Surrogate-model predictions

monoclinic ZrO2 in P21/c, B on Zr's site next to Hf on Zr's site
functional: ML-HSE06
remark: shallow levels aren't counted
transition level below conduction band (+1/0): 4.52 eV

beta-gallium sesquioxide, C$_{\mathrm{O}}$-Na$_{\mathrm{Ga}}$ pair
functional: surrogate HSE06
remark: shallow levels aren't counted
transition level below conduction band (+4/+2): 1.87 eV